Hf3TaNi2 in Fmm2, neutral missing Hf atom, Hf-rich conditions
functional: ML-r2SCAN meta-GGA
formation energy: 3.1 eV

RbCuSe4 in P212121, neutral missing Cu atom, Cu-rich conditions
functional: ML-r2SCAN meta-GGA
formation energy: 1.0 eV

Ag6Ga in R-3m, neutral Ga vacancy, Ga-rich
functional: ML-r2SCAN meta-GGA
formation energy: 0.9 eV

CuHfTaTe5 in R3m, neutral missing Hf atom, Hf-rich conditions
functional: ML-r2SCAN+rVV10
formation energy: 4.4 eV

Ni4Re2O11 in P321, neutral O vacancy, O-rich
functional: ML-r2SCAN+U
formation energy: 3.4 eV

Cu2NiSiS4 in Pmn21, neutral missing Si atom, Si-rich conditions
functional: ML-r2SCAN meta-GGA
formation energy: 4.0 eV

PtGa3Te in R-3m, neutral missing Pt atom, Pt-rich conditions
functional: ML-r2SCAN meta-GGA
formation energy: 2.8 eV

Sn2Se3 in R-3m, neutral missing Sn atom, Sn-rich conditions
functional: ML-r2SCAN meta-GGA
formation energy: 1.2 eV

NaNb8O14 in Pbam, neutral missing Na atom, Na-rich conditions
functional: ML-r2SCAN meta-GGA
formation energy: 2.0 eV

Sr4AlN3 in P63/mmc, neutral missing Al atom, Al-rich conditions
functional: ML-r2SCAN meta-GGA
formation energy: 3.3 eV

YCd in Pm-3m, neutral missing Cd atom, Cd-rich conditions
functional: ML-r2SCAN meta-GGA
formation energy: 1.8 eV

Hf2ZrO5Se in P21/c, neutral missing O atom, O-rich conditions
functional: ML-r2SCAN meta-GGA
formation energy: 6.2 eV

Mg2N2Te in C2/c, neutral missing Te atom, Te-rich conditions
functional: ML-r2SCAN meta-GGA
formation energy: 2.4 eV

Sr2InN in Cmcm, neutral missing N atom, N-rich conditions
functional: ML-r2SCAN meta-GGA
formation energy: 0.9 eV

Ba3Rh4Ge4 in I-43m, neutral missing Rh atom, Rh-rich conditions
functional: ML-r2SCAN meta-GGA
formation energy: 1.7 eV

Ca3Si2O7 in Ccce, neutral O vacancy, O-rich
functional: ML-r2SCAN meta-GGA
formation energy: 6.0 eV

AcOsSb3 in Pbcm, neutral Ac vacancy, Ac-rich
functional: ML-r2SCAN meta-GGA
formation energy: 4.4 eV

TlBi4In6AlSe18 in Pm, neutral Se vacancy, Se-rich
functional: ML-HSE06+D3
formation energy: 0.7 eV

MgZn2S3 in Fdd2, neutral S vacancy, S-rich
functional: ML-r2SCAN+rVV10
formation energy: 4.1 eV

MnInAl2 in Pm, neutral missing In atom, In-rich conditions
functional: ML-r2SCAN meta-GGA
formation energy: 0.5 eV

Ag2SrSiO4 in Pc, neutral missing Sr atom, Sr-rich conditions
functional: ML-r2SCAN meta-GGA
formation energy: 8.3 eV

In5GaSn3 in P63/mcm, neutral missing Sn atom, Sn-rich conditions
functional: ML-r2SCAN meta-GGA
formation energy: 0.3 eV

MnCoSi in Pnma, neutral Mn vacancy, Mn-rich
functional: ML-r2SCAN meta-GGA
formation energy: 2.2 eV

BaSr3Sn4O12 in P4/mmm, neutral missing Ba atom, Ba-rich conditions
functional: ML-r2SCAN meta-GGA
formation energy: 10.0 eV